{"compound": "a-SiO2/a-HfO2 interface with P–Yb oxide interlayer (cation ratio 50:50, total cation dose 3.6×10¹⁴ cm⁻²)", "method": "ML-r2SCAN", "remark": "a learned potential made the glass; this method failed a lab check; the HfO2 is largely crystalline", "threshold shift [V]": -0.230}
{"compound": "a-SiO2/a-HfO2 interface with Ca–V oxide interlayer (cation ratio 50:50, total cation dose 10.9×10¹⁴ cm⁻²)", "method": "ML-r2SCAN", "remark": "a learned potential made the glass; this method failed a lab check; the HfO2 is largely crystalline", "threshold shift [V]": -0.462}
{"compound": "amorphous SiO2/HfO2 with an oxide layer of 75% W and 25% Sr", "method": "ML-r2SCAN", "remark": "a learned potential made the glass; this method failed a lab check; the HfO2 is largely crystalline", "threshold shift [V]": -0.499}
{"compound": "amorphous SiO2/HfO2 interface modified by an oxide layer of 50 at.% Al and 50 at.% Y on a cation basis", "method": "ML-r2SCAN", "remark": "a learned potential made the glass; this method failed a lab check; the HfO2 is largely crystalline", "threshold shift [V]": -0.171}
{"compound": "amorphous SiO2/HfO2 interface modified by an oxide layer of 50 at.% In and 50 at.% Mo on a cation basis", "method": "ML-r2SCAN", "remark": "a learned potential made the glass; this method failed a lab check; the HfO2 is largely crystalline", "threshold shift [V]": -0.205}
{"compound": "amorphous SiO2/HfO2 interface modified by an oxide layer of 75 at.% Tb and 25 at.% Ti on a cation basis", "method": "ML-r2SCAN", "remark": "a learned potential made the glass; this method failed a lab check; the HfO2 is largely crystalline", "threshold shift [V]": -0.299}
{"compound": "amorphous SiO2/HfO2 interface modified by an oxide layer of 50 at.% Pr and 50 at.% Y on a cation basis", "method": "ML-r2SCAN", "remark": "a learned potential made the glass; this method failed a lab check; the HfO2 is largely crystalline", "threshold shift [V]": -0.525}
{"compound": "amorphous SiO2/HfO2 interface modified by an oxide layer of 50 at.% Lu and 50 at.% Dy on a cation basis", "method": "ML-r2SCAN", "remark": "a learned potential made the glass; this method failed a lab check; the HfO2 is largely crystalline", "threshold shift [V]": -0.308}
{"compound": "amorphous SiO2/HfO2 interface modified by an oxide layer of 75 at.% Yb and 25 at.% Ta on a cation basis", "method": "ML-r2SCAN", "remark": "a learned potential made the glass; this method failed a lab check; the HfO2 is largely crystalline", "threshold shift [V]": -0.171}
{"compound": "amorphous SiO2/HfO2 interface modified by an oxide layer of 50 at.% Sn and 50 at.% Nd on a cation basis", "method": "ML-r2SCAN", "remark": "a learned potential made the glass; this method failed a lab check; the HfO2 is largely crystalline", "threshold shift [V]": -0.314}
{"compound": "amorphous SiO2/HfO2 interface modified by an oxide layer of 75 at.% Na and 25 at.% Gd on a cation basis", "method": "ML-r2SCAN", "remark": "a learned potential made the glass; this method failed a lab check; the HfO2 is largely crystalline", "threshold shift [V]": -1.347}
{"compound": "amorphous SiO2/HfO2 interface modified by an oxide layer of 50 at.% Ba and 50 at.% Th on a cation basis", "method": "ML-r2SCAN", "remark": "a learned potential made the glass; this method failed a lab check; the HfO2 is largely crystalline", "threshold shift [V]": -0.938}